Rough figures, taken from calculations and perturbed at random

The complex formed by a Ca-on-Zr substitution and an Al-on-Zr substitution in monoclinic zirconium dioxide was studied in approximate HSE (remark: the host may rearrange around Al_Zr–Ca_Zr(-1)), where its charge-state transition level (1-/3-) under the CBM equals 3.3 eV.